Learned estimates of DFT results (not first-principles results).

Compound  Space group  Case  Theory  Remark  Result
Sc₂TeS₂  Immm  vacancy on the tellurium sublattice, defect formation energy minimized over growth conditions  ML-r²SCAN+rVV10 with HSE06 band edges  further charges may be stable  formation energy with Fermi level in mid gap 1.4 eV
MgZnSi₂P₄  I-4  neutral vacancy on the zinc sublattice, in the zinc-rich limit  ML-r2SCAN meta-GGA  -  formation energy 3.6 eV
PbTi₂O₆  C2/m  hydrogen at an interstitial site  ML-HSE06 hybrid DFT  further charges may be stable  transition level above valence band (+1/0) 2.2 eV
Sr₃Mg₃As₆Pd₁₄  Pmn2₁  -  ML-r2SCAN meta-GGA  -  plasma frequency 2.4 eV
(111) MgAu₂Be surface  C2/m  -  ML-r²SCAN+rVV10  -  work function 4.3 eV
strontium scandate  P2₁/c  vacancy on the scandium sublattice  ML-r²SCAN with HSE06 band edges  further charges may be stable  transition level above valence band (+1/0) 1.1 eV
Li₃AgHg₄I₁₂  R3m  -  ML-r²SCAN+rVV10  -  hole mass 1.5 m_e
Ca2CoAsO6  P21/m  -  ML-r²SCAN+U  -  shear modulus 92 GPa
(100) Cs₆As₂H₁₂Pt₂Pb surface  Pbcm  -  ML-r2SCAN meta-GGA  -  ionization potential 3.6 eV
LaGaPoO₆  P1  -  ML-GW (G₀W₀@r²SCAN)  -  predicted band gap 3.3 eV
beryllium oxide (11−20) (wurtzite structure)–thallium(0001) interface  -  -  ML-r²SCAN+rVV10 with HSE06 band edges  -  electron barrier 4.4 eV
AlₓGa₁₋ₓAs (x = 0.625)/AlₓGa₁₋ₓAs (x = 0.1875) heterojunction on a (001) GaAs substrate  -  -  ML-HSE06 with spin–orbit coupling  this method failed a lab check  electron barrier from the first layer into the second -0.2 eV
Cu₂MgSiSe₃S  P-3  temperature: 300  ML-r2SCAN meta-GGA  -  mean lattice thermal conductivity with one isotope of each element at 300 K by the Boltzmann equation in r2SCAN 2.9 W/(m K)
LaPr3W2O12  P212121  La migration by the interstitial mechanism, charge: 3, path: the easiest  ML-HSE06 on a learned potential's paths  -  migration barrier 1.0 eV
melt-quenched amorphous hafnium aluminum oxynitride (Hf₀.₆₁Al₀.₃₉O₁.₁₈₂N₀.₄₁₅)  -  -  ML-r²SCAN+rVV10  a learned potential made the glass  Young's modulus 164 GPa
Ag₃Sn/silicon(111) interface  -  -  ML-r²SCAN with HSE06 band edges  this method failed a lab check  electron barrier 0.7 eV
melt-quenched amorphous Te₀.₈₂As₀.₁₅Se₀.₀₃  -  -  ML-r²SCAN+D3  a learned potential made the glass  formation energy 0.1 eV/atom
Ca₅Au₂/H-terminated diamond(111) interface  -  -  ML-r2SCAN meta-GGA  -  interface energy -0.4 J/m²
hafnium metal  P6₃/mmc  single barium impurity atom  ML-r2SCAN meta-GGA  -  heat of solution from its element 3.1 eV
melt-quenched amorphous Te₀.₇₆S₀.₂₄  -  -  ML-r²SCAN with HSE06's shift  a learned potential made the glass; this method failed a lab check  predicted Tauc gap 0.6 eV
(30-32) Hf₃Se₂S surface  P-62m  -  ML-r2SCAN meta-GGA  -  work function 3.4 eV
(110) SrB₅O₇F₃ surface  Cmc2₁  -  ML-r2SCAN meta-GGA  -  surface energy 0.6 J/m2
Ba₈Mg₄Te₃Se₉  Pmn2₁  -  ML-r2SCAN meta-GGA  -  mean lattice thermal conductivity with one isotope of each element at 300 K by the Boltzmann equation in r2SCAN 1.2 W/(m K)
Mg₂Ti₂PtO₈  P-3m1  -  ML-r2SCAN meta-GGA  -  formation energy -2.5 eV/atom
MgZnSeS  R3m  substitutional aluminum impurity at the zinc site  ML-r²SCAN with HSE06 band edges  further charges may be stable  transition level above valence band (+1/0) 3.0 eV
Sr₃Br₃ClF₃  I-43d  -  ML-r²SCAN+U  -  plasma frequency 1.1 eV
Sr₄GaSn  P-1  -  ML-r2SCAN meta-GGA  -  predicted band gap 0.0 eV
Fe₂Ni₅Pd₅  Immm  -  ML-r2SCAN meta-GGA  -  plasma frequency 5.5 eV
antimony telluride (0001) [R-3m]/zirconia(001) [P4₂/nmc]  -  -  ML-r²SCAN+rVV10 with HSE06 band edges  -  valence offset (film less substrate) 3.9 eV
(001) Rb₂Pd₂V₂OS₇ surface  P2₁  -  ML-r²SCAN+U+rVV10  -  ionization potential 4.8 eV
melt-quenched amorphous aluminum zirconium silicon oxynitride (Al₀.₄₂Zr₀.₃₃Si₀.₂₅O₀.₇₃₃N₀.₇₀₄)  -  -  ML-r2SCAN meta-GGA  a learned potential made the glass  static dielectric constant 15
SrBi₂SbWO₉  P-1  -  ML-r2SCAN meta-GGA  -  static dielectric constant 33